{"formula": "melt-quenched amorphous Al0.48Zr0.32La0.2O1.66", "xc": "ML-r²SCAN+rVV10", "remark": "a learned potential made the glass", "Young's modulus of elasticity [GPa]": 121}
{"formula": "Be4Se9", "sg": "Pca21", "case": "Se vacancy", "xc": "ML-DFT-HSE06", "remark": "further charges may be stable", "acceptor ionization energy (-/0) [eV]": 1.59}
{"formula": "copper (001)/antifluorite-structured sodium oxide (111) interface", "xc": "ML-r²SCAN+rVV10", "remark": "this method failed a lab check", "separation work [J/m^2]": 0.54}
{"formula": "InGaP2", "sg": "P3m1", "case": "(10-10) surface", "xc": "ML-DFT-r2SCAN", "ionisation energy [eV]": 5.36}
{"formula": "tetragonal ordered Li2Si3.5Ge1.5", "sg": "I41/acd, #142", "xc": "ML-DFT-HSE06", "estimated E_gap [eV]": 1.01}
{"formula": "interface between V3B2 and InGaAs2 (110)", "xc": "ML-r²SCAN with HSE06 band edges", "remark": "this method failed a lab check", "φ_Bn [eV]": -0.16}
{"formula": "hexagonal LuCsO2", "sg": "P63/mmc, #194", "xc": "ML-r²SCAN, quasi-harmonic to first order", "α_V/3 at room temperature (r2SCAN) [×10⁻⁶ K⁻¹]": 12.0}
{"formula": "lanarkite-type MoPb2O5", "case": "(010) face", "xc": "an ML model of the study of adsorption in HSE06+D4 (starting from r²SCAN's structures)", "HSE06-D4 adsorption energy of H2O [eV]": -0.71}
{"formula": "neodymium (0001) contact to calcium hydride (100)", "xc": "ML-r²SCAN+rVV10 with HSE06 band edges", "remark": "this method failed a lab check; 4f levels left out", "φ_Bn [eV]": 1.04}
{"formula": "PdCu on diamond(001)", "xc": "ML-DFT-r2SCAN", "interfacial energy σ [J/m^2]": 4.18}
{"formula": "triclinic CrFeSr2O8", "sg": "P-1, #2", "xc": "ML-DFT-r2SCAN", "low-frequency dielectric constant": 11.0}
{"formula": "orthorhombic Al6Sr5O14", "sg": "Immm, #71", "xc": "ML-DFT-HSE06", "estimated E_gap [eV]": 4.43}